Compound	Theory	Remark	Hole barrier from the first layer into the second [eV]
CdSe/Al0.6875Ga0.3125As heterostructure (substrate: ZnSe0.9375Te0.0625(110))	ML-HSE06+SOC	this method failed a lab check	-0.3
ZnS0.25Se0.5Te0.25/In0.5Ga0.5As on GaAs0.375P0.625(001)	ML-HSE06+SOC	this method failed a lab check	-0.7
In0.5625Ga0.4375As/Al0.25Ga0.75As0.1875Sb0.8125 heterostructure (substrate: InP(110))	ML-HSE06+SOC	this method failed a lab check	-0.6
GaAs0.875Sb0.125/In0.25Al0.75As0.125P0.875 heterostructure (substrate: GaAs(110))	ML-HSE06+SOC	this method failed a lab check	1.0
In0.25Al0.75P/In0.1875Al0.1875Ga0.625As0.75Sb0.25 on GaAs(001)	ML-HSE06+SOC	this method failed a lab check	-1.2
MgTe/InAs0.0625P0.9375 on GaAs0.125Sb0.875(110)	ML-HSE06+SOC	this method failed a lab check	-0.3
GaAs0.9375P0.0625/In0.5625Ga0.4375As0.1875P0.8125 heterostructure (substrate: GaAs(001))	ML-HSE06+SOC	this method failed a lab check	0.3
In0.1875Al0.8125As0.75Sb0.25/MgS on Si0.25Ge0.75(001)	ML-HSE06+SOC	this method failed a lab check	2.5